Estimates, from a fitted model

Columns: ML-estimated band gap [eV]; ML-estimated bulk modulus [gigapascals]; ML-estimated energy of formation [eV/atom]
Ca3Mn1.97Ru0.03O7: 1.25 155 -2.68
orthorhombic SrLa2Zr3O10 [C222]: 5.00 151 -3.77
Al5Ge3N [P63/mmc]: 0.92 88 -0.26
Ba7Au3O9F5: 2.59 72 -2.50
BaCu2O3: 1.14 77 -1.53
Tm4Ag2O7: 3.51 128 -3.01
InAs0.93Bi0.07: 0.28 59 -0.26
H1.8Bi0.2: 4.23 9.8 0.31
Ta0.2W0.8O2: 0.93 256 -2.25
Na0.05Ga2Cu0.95S3.5: 2.39 65 -0.84
NaBaAsS4: 2.89 25.1 -1.16
TbPrS3: 2.20 81 -2.36
Ga1.7Sn0.3S3: 3.09 38.4 -0.87
BiGaMgSe4: 1.43 34.6 -0.77
Zn0.65Cu0.35O: 2.08 130 -1.41
rhombohedral Cs0.08K0.92TmS2 [R-3m]: 3.97 48.1 -2.15
HoPd0.828F0.092Sb: 0.48 94 -1.22
AgCd2Al0.95Ga0.05S4: 2.54 63 -0.82
InAgS2O8: 4.17 50 -1.50
cubic Rb2SnI3Cl3 [Fm-3m]: 1.92 11.8 -1.34
RbNd3SnP4: 0.79 50 -1.20
VH2I3O11: 2.61 30.6 -0.77
BaBi4Pb4Sc2Se14: 0.50 46.3 -0.80
Zr0.95Ti0.05O2: 4.66 176 -3.76